Machine-learning estimates, not calculations

crystal; theory; work of separation [J/m²]
Pnma PtGe(001) on Cmcm CrB(021); ML-r2SCAN+rVV10; 3.57